Estimated by a model fitted to DFT

Q: What does ML-predicted r²SCAN+rVV10 give for ZnSb(010) with a Bi(0001) overlayer (remark: this method failed a lab check: work of separation)?
A: The work of separation is 0.41 J m⁻².

Task: estimate the ML-predicted r²SCAN+rVV10 result for MoB(001) with a VB2(10-12) overlayer.
Answer: work of separation 5.05 J m⁻²